At the ML-r²SCAN level, a Va_Sb^{0} center in GdThSb2 (R-3m) (antimony-rich environment) shows a defect formation energy of 3.9 eV.